Machine-learning estimates, not calculations

{"formula": "monoclinic HfO2", "case": "1NN complex of the B_Hf substitutional defect with the O monovacancy", "xc": "surrogate HSE06", "remark": "shallow levels aren't counted", "thermodynamic charge transition level (-1/-2) from the valence band [eV]": 5.06}
{"formula": "alpha-quartz SiO2", "case": "first-neighbour pair formed by the Na_Si substitutional defect and the P_Si substitutional defect", "xc": "surrogate HSE06", "remark": "shallow levels aren't counted", "0/-1 level, VBM-referenced [eV]": 2.58}
{"formula": "4H-SiC", "case": "Te occupying one Si site in the first coordination shell of the F_i defect", "xc": "estimated HSE06", "remark": "shallow levels aren't counted", "+1/-1 thermodynamic level (from VBM) [eV]": 2.65}
{"formula": "monoclinic ZrO2", "sg": "P21/c", "case": "silicon on the zirconium site beside a S_O substitution", "xc": "ML-HSE06", "remark": "shallow levels aren't counted", "transition level above valence band (+4/+2) [eV]": 1.81}
{"formula": "wurtzite GaN", "sg": "P63mc", "case": "substitutional Al on the Ga site directly beside the Cl_N substitutional defect", "xc": "surrogate HSE06", "remark": "shallow levels aren't counted", "+2/0 level, VBM-referenced [eV]": 2.97}
{"formula": "ZrSiO4", "sg": "I41/amd", "case": "substitutional In on the Zr site and a single Zn atom replacing Zr side by side", "xc": "ML-HSE06", "remark": "shallow levels aren't counted", "0/-1 charge-state transition energy above the VBM [eV]": 0.74}